Machine-learning estimates, not calculations

Calculations on the Si_Zr-H_i pair in monoclinic ZrO2 with estimated HSE06 yield a binding energy in the neutral charge state of 1.09 eV.
With ML-HSE06, we obtain for Hf replacing a Ga atom paired with Sc substituting for Ga in wurtzite GaN a E_B (neutral) of 0.1 eV.
Calculations on substitutional C on the O site paired with one Be atom in place of a host Si atom at nearest-neighbour distance in quartz (SiO2) (P3221) with ML-predicted HSE06 yield a binding energy (positive if they attract) (between neutral defects) of 5.38 eV.
Calculations on W substituting for C as a nearest neighbour of an extra N atom between lattice sites in 4H-SiC (P63mc) with ML-HSE06 yield a binding energy for E_F pinned at the valence band's top of -0.75 eV.
Calculations on the 1NN complex of interstitial Na with Ag occupying one Si site in diamond cubic Si (Fd-3m) with ML-estimated HSE06 yield a fixed-charge binding energy for Ag_Si(-2) + Na_i(+1) + e⁻ → Ag_Si–Na_i(-2) of 1.14 eV.
Calculations on Sn at an Al site next to an extra, interstitial O atom in α-Al2O3 with ML-estimated HSE06 yield a binding energy of the pair in charge state -1 of 1.35 eV.
With ML-HSE06, we obtain for the Be_Ge-F_O complex in α-quartz GeO2 (P3121) a binding energy (attraction positive) for Be_Ge(0) + F_O(+1) → Be_Ge–F_O(+1) of 1.28 eV.
With ML-HSE06, we obtain for one Cl atom in an interstitial position and a vacancy left by a missing Ge atom on neighbouring sites in germanium a binding energy (positive if they attract) (v_Ge(-1) + Cl_i(+1) → v_Ge–Cl_i(0)) of 2.07 eV.
Calculations on Si substituting for Ca directly beside H at an interstitial site in fluorite CaF2 with ML-predicted HSE06 yield a binding energy in the neutral charge state of 2.82 eV.
Calculations on a single Sr atom replacing Si directly beside one H atom in an interstitial position in SiGe, ordered as zinc blende (the real alloy is random) with estimated HSE06 yield a binding energy of the complex formed via Sr_Si(0) + H_i(-1) → Sr_Si–H_i(-1) of 1.12 eV.
With ML-HSE06, we obtain for the Al_Hf-V_Hf pair in monoclinic HfO2 a charge-conserving binding energy for Al_Hf(0) + v_Hf(0) → Al_Hf–v_Hf(0) of 1.17 eV.
Calculations on C at a site normally held by Zn and the Cr_i defect on neighbouring sites in zincite (ZnO) with ML-HSE06 yield a binding energy for C_Zn(+2) + Cr_i(+2) → C_Zn–Cr_i(+4) of -0.38 eV.